Machine-learning estimates, not calculations

Within ML-HSE, a substitutional O impurity at the F site complexed with a F monovacancy in fluorite calcium fluoride (remark: shallow levels aren't counted) is found to have a transition level below conduction band (+1/0) of 6.08 eV. Within ML-predicted HSE, a substitutional Ga impurity at the Si site complexed with a substitutional Li impurity at the Si site in alpha-quartz silica (P3₂21) (remark: shallow levels aren't counted) is found to have a transition level below conduction band (-1/-2) of 4.42 eV.